crystal	space group	case	theory	remark	result
Co10TcGe25	P-1	-	ML-r²SCAN	-	intraband plasma frequency 1.75 eV
(Ta₂O₅)₀.₄₁₈(SrO)₀.₅₈₂ glass	-	-	ML-r2SCAN with HSE06's shift	a learned potential made the glass; this method failed a lab check	estimated Tauc-plot optical bandgap 5.08 eV
Ag₈Sb₅₇Te₁₈Se₁₇ glass (at.%)	-	-	ML-r2SCAN+rVV10	a learned potential made the glass	E_form 0.02 eV/atom
SrBi₂O₄	C2/m, no. 12	As atom occupying an O lattice site (AsO), growth conditions giving the lowest defect formation energy	ML-r2SCAN+rVV10 with HSE06 band edges	further charges may be stable	defect formation enthalpy with the Fermi energy at midgap 3.17 eV
ScHfC₂	R3̄m, no. 166	-	ML-GGA-PBEsol	-	modulus of rigidity 123 GPa
amorphous Ga34Te37S18Se11	-	-	ML-r2SCAN with HSE06's shift	a learned potential made the glass; this method failed a lab check	estimated Tauc-plot optical bandgap 1.06 eV
ZrLa₂Mg₆	P3̄, no. 147	(112̄0) slab	ML-r²SCAN	-	surface energy 0.90 J/m²
amorphous Ge49Al26Sc25 oxide	-	-	ML-HSE	a learned potential made the glass	estimated Eg including tail states 4.91 eV
Hf2Au on β-Ga2O3(010)	-	-	ML-r²SCAN	-	interfacial energy γ -2.32 J/m²
(ZrO₂)₀.₅₄₈(TiO₂)₀.₃₇₆(Al₂O₃)₀.₀₇₅ glass	-	-	ML-r2SCAN+rVV10	a learned potential made the glass	mass density 4.71 g/cm3
a-Zr₀.₆Si₀.₄O₁.₇₁N₀.₁₉ gate dielectric on 4H-SiC	-	-	ML-r2SCAN with hybrid band edges	a learned potential made the glass; this method failed a lab check	conduction-edge offset (Zr₀.₆Si₀.₄O₁.₇₁N₀.₁₉ relative to 4H-SiC) 0.89 eV
Ge₄₄Si₁₀Sb₁₂Se₃₄ glass (at.%)	-	-	ML-r2SCAN+rVV10	a learned potential made the glass	mass density 4.76 g/cm3
In0.75Ga0.25As/In0.125Ga0.875As0.4375Sb0.5625 on AlAs(110)	-	-	ML-HSE06 + SOC	this method failed a lab check	VBM of In₀.₇₅Ga₀.₂₅As relative to In₀.₁₂₅Ga₀.₈₇₅As₀.₄₃₇₅Sb₀.₅₆₂₅ -0.47 eV
CaZnSiO₄·H₂O	Cc, no. 9	-	ML-r²SCAN	without LO-TO splitting	ω_max(Γ) 3354 cm⁻¹
CaAgSbTe₃	P2₁/m, no. 11	-	ML-r2SCAN+rVV10	-	hole eff. mass 0.75 m0
a-HfO₂–crystalline IrPt interface, interfacial oxygen 2 nm⁻²	-	-	ML-r²SCAN	a learned potential made the glass; this method failed a lab check	effective work function (EWF) 5.58 eV